Crystal  Space group  Case  Method  Energy of formation [eV]
Dy₂Ir₂Be  C2/c  neutral Dy monovacancy, Dy-rich regime  ML-r2SCAN  3.42
Pr4Cu3Bi8  P-4m2  neutral Cu vacancy, Cu-rich  ML-r2SCAN  0.11
Y₃TiN₄  Pm3̄m  neutral N monovacancy, N-rich regime  ML-r2SCAN  3.46
Ba₃Sc₂O₇  I4/mmm  neutral Ba monovacancy, Ba-rich regime  ML-r2SCAN  7.78
Li2CuO2  Immm  neutral O vacancy, O-rich  ML-r²SCAN+U  3.62
Sr₃Ca₃Zn₁₃GeAu  F4̄3m  neutral Ca monovacancy, Ca-rich regime  ML-r2SCAN  1.60
K3NaGa4O8  P21  neutral O vacancy, O-rich  ML-r2SCAN  4.27
MgMn(BO₃)₂  R3̄  neutral O monovacancy, O-rich regime  ML-r²SCAN+rVV10  3.87
Cs2TlAs  Amm2  neutral As vacancy, As-rich  ML-r2SCAN  1.50
Ba₃Lu₃Si₂B₃O₁₆  P1̄  neutral B monovacancy, B-rich regime  ML-r2SCAN  9.81
EuSnP  P4/nmm  neutral Sn monovacancy, Sn-rich regime  ML-r²SCAN+rVV10  1.29
NbTaC2  P4/mmm  neutral Ta vacancy, Ta-rich  ML-r2SCAN  3.16